Values estimated by a neural network for known or invented materials (not first-principles results):

Task: estimate the ML-r²SCAN result for triclinic TaCuO₃Br (P1̄) (at 300 K).
Answer: frequency at which the normalised accumulated lattice thermal conductivity reaches 90% 266 cm^-1